ML-r²SCAN with hybrid band edges gives a Lu₂O₃/SiGe stack (remark: a learned potential made the glass; this method failed a lab check) a conduction-band offset ΔEc (insulator relative to the semiconductor) of 2.07 eV.
ML-r²SCAN+rVV10 predicts that SrIrSb (space group Pnma) has a heat of formation of -0.67 eV atom⁻¹.
ML-HSE06 + SOC predicts that In0.625Ga0.375As/In0.25Al0.75As0.5Sb0.5 on InP(001) (remark: this method failed a lab check) has a conduction band discontinuity ΔEc (positive if higher in the second layer) of 1.06 eV.
ML-r²SCAN+rVV10 gives NbAgHNO6 (space group P4332) a shear modulus μ of 16.0 GPa.
ML-r2SCAN gives SnZn₂F₆ (space group I4/mmm) a hole effective mass of 1.75 m_0.
ML-r²SCAN on a learned potential's paths predicts that magnesium vacancy migration in MgSb (space group P6₃/mmc) (path: the easiest) has a migration energy of 0.58 eV.
ML-r²SCAN+rVV10 gives Pnma Cd2GeAs4(100) on C2/c ZnSiO3(110) (remark: this method failed a lab check) a work of separation per unit area of 0.71 J m-2.
ML-r2SCAN gives MgIn₂Ga (space group Cmc2₁) a heat of formation of -0.02 eV atom⁻¹.